These calculated values have been blurred a little, so none is exact

According to approximate HSE06, the N_O–Al_Si center in quartz (silica) (P3221) has a pair binding energy (Al_Si^× + N_O^• -> (Al_Si–N_O)^•, positive if bound) of 1.97 eV.